Immm Na2PtO2(011) on Pm-3m BaSnO3(100) by ML-r2SCAN+rVV10 with HSE06 band edges → valence band offset of the film with respect to the substrate 1.67 eV
melt-quenched amorphous S-As-Ga (42 at.% As and 7 at.% Ga, balance S) by ML-r2SCAN+D3 (remark: a learned potential made the glass) → estimated bandgap without tail states 1.76 eV
β-(Al0.625Ga0.375)2O3–β-Ga2O3 heterointerface, pseudomorphic on β-Al0.5In0.25Ga1.25O3(−201) by an ML model of a dielectric-dependent hybrid + spin-orbit coupling (remark: this method failed a lab check) → valence band offset of the first layer with respect to the second layer -0.25 eV
HfIr2 (space group Fd-3m), (110) surface by ML-r2SCAN meta-GGA → ΔE_ads(H2O) at the r²SCAN level -1.09 eV
La2BiO2 (space group I4/mmm), Bi and La on each other's sites, charge: 0 by ML-r2SCAN meta-GGA → E_f (close antisite pair) 8.15 eV
GeTe (space group R3m, #160), F_Te by ML-r2SCAN+rVV10 with HSE06 band edges (remark: further charges may be stable) → transition level ε(+1/0) measured from the VBM 0.48 eV
BaSe3 (barium selenide) (space group P-42_1m, #113), S_Se, growth conditions giving the lowest defect formation energy by ML-r2SCAN+rVV10 with HSE06 band edges (remark: further charges may be stable) → formation energy with the Fermi level at midgap 0.12 eV
Ba2LaMoO6 (barium lanthanum molybdenum oxide) (space group C2/m, #12) by ML-HSE06 hybrid DFT → ε∞ 4.58
CuPd7S8 (copper palladium sulfide) (space group P-4, #81), (001) face by ML-r2SCAN meta-GGA → surface formation energy 0.90 J m-2
SbAs3Te6 (space group P2_1/m, #11) by ML-HSE06 with spin-orbit coupling → estimated bandgap 0.43 eV
Sn4N2Br5 (space group P1, #1) by ML-HSE06 hybrid DFT → estimated bandgap 1.57 eV
melt-quenched amorphous SiCaON (25.2 at.% Si, 14.8 at.% Ca, 49.8 at.% O and 10.2 at.% N) by ML-r2SCAN with HSE06's shift (remark: a learned potential made the glass; this method failed a lab check) → estimated Tauc band gap 5.67 eV
Cs2PdAs2 (cesium palladium arsenide) (space group Cmcm, #63) by ML-HSE06 hybrid DFT → ε∞ 6.47
Hf2CaO2N2 (space group R-3m, #166) by ML-r2SCAN meta-GGA → electron effective mass 0.68 m0
Be4As2O (space group I4/mmm, #139) by ML-r2SCAN meta-GGA → bulk modulus K 107 GPa
a-Fe-Ta-Co (21 at.% Ta and 13 at.% Co, balance Fe) by ML-r2SCAN meta-GGA (remark: a learned potential made the glass) → density ρ 10.57 g/cm³